Estimates for ideal, clean interfaces

Ti2GaC(0001) (P63/mmc)/Ti3B4(001) (Immm) stack | ML-r²SCAN+rVV10 | W_sep 3.22 J m⁻²
Pt(100) (Fm-3m)/Ge(110) (Fd-3m) stack | ML-r²SCAN+rVV10 (remark: this method failed a lab check: work of separation) | W_sep 4.25 J m⁻²